Estimates from a network trained on simulations for known or invented materials (not first-principles results):

[ML-r²SCAN with HSE06's shift] amorphous YSrON (37.2 at.% Y, 9.9 at.% Sr, 27.5 at.% O and 25.4 at.% N) (remark: a learned potential made the glass; this method failed a lab check): estimated optical band gap Eg from the Tauc plot = 2.75 eV
[ML-r²SCAN with HSE06's shift] amorphous Co53La38Si9 oxide (remark: a learned potential made the glass; this method failed a lab check): estimated optical band gap Eg from the Tauc plot = 4.07 eV
[ML-r²SCAN with HSE06's shift] amorphous La-doped B₂O₃ (22 cation % La) (remark: a learned potential made the glass; this method failed a lab check): estimated optical band gap Eg from the Tauc plot = 6.72 eV
[ML-r²SCAN with HSE06's shift] amorphous Te-Ge-Si (26 at.% Ge and 14 at.% Si, balance Te) (remark: a learned potential made the glass; this method failed a lab check): estimated optical band gap Eg from the Tauc plot = 0.65 eV
[ML-r²SCAN with HSE06's shift] amorphous In44La33Zr15Si8 oxide (remark: a learned potential made the glass; this method failed a lab check): estimated optical band gap Eg from the Tauc plot = 3.86 eV
[ML-r²SCAN with HSE06's shift] amorphous tin hafnium silicon tungsten oxide (Hf/(Sn+Hf+Si+W) = 0.3, Si/(Sn+Hf+Si+W) = 0.15, W/(Sn+Hf+Si+W) = 0.08) (remark: a learned potential made the glass; this method failed a lab check): estimated optical band gap Eg from the Tauc plot = 3.81 eV
[ML-r²SCAN with HSE06's shift] amorphous Ge-Se-As (35 at.% Se and 18 at.% As, balance Ge) (remark: a learned potential made the glass; this method failed a lab check): estimated optical band gap Eg from the Tauc plot = 0.66 eV
[ML-r²SCAN with HSE06's shift] amorphous Se-In (26 at.% In, balance Se) (remark: a learned potential made the glass; this method failed a lab check): estimated optical band gap Eg from the Tauc plot = 1.30 eV
[ML-r²SCAN with HSE06's shift] amorphous La61Ta22Ba17 oxide (remark: a learned potential made the glass; this method failed a lab check): estimated optical band gap Eg from the Tauc plot = 5.03 eV
[ML-r²SCAN with HSE06's shift] amorphous Ta93Zr7 oxide (remark: a learned potential made the glass; this method failed a lab check): estimated optical band gap Eg from the Tauc plot = 4.67 eV
[ML-r²SCAN with HSE06's shift] amorphous Se-Te-Ag-Ga (30 at.% Te, 23 at.% Ag and 12 at.% Ga, balance Se) (remark: a learned potential made the glass; this method failed a lab check): estimated optical band gap Eg from the Tauc plot = 0.59 eV
[ML-r²SCAN with HSE06's shift] amorphous HfAlON (23.9 at.% Hf, 20.4 at.% Al, 10.6 at.% O and 45.2 at.% N) (remark: a learned potential made the glass; this method failed a lab check): estimated optical band gap Eg from the Tauc plot = 3.23 eV
[ML-r²SCAN with HSE06's shift] amorphous zinc titanium zirconium oxide (Ti/(Zn+Ti+Zr) = 0.19, Zr/(Zn+Ti+Zr) = 0.16) (remark: a learned potential made the glass; this method failed a lab check): estimated optical band gap Eg from the Tauc plot = 3.89 eV
[ML-r²SCAN with HSE06's shift] amorphous As-Se-Ge (32 at.% Se and 19 at.% Ge, balance As) (remark: a learned potential made the glass; this method failed a lab check): estimated optical band gap Eg from the Tauc plot = 1.07 eV
[ML-r²SCAN with HSE06's shift] amorphous tin tungsten aluminum gallium oxide (W/(Sn+W+Al+Ga) = 0.31, Al/(Sn+W+Al+Ga) = 0.25, Ga/(Sn+W+Al+Ga) = 0.06) (remark: a learned potential made the glass; this method failed a lab check): estimated optical band gap Eg from the Tauc plot = 3.96 eV
[ML-r²SCAN with HSE06's shift] amorphous Si45Hf36Te19 oxynitride with 7% N (remark: a learned potential made the glass; this method failed a lab check): estimated optical band gap Eg from the Tauc plot = 4.23 eV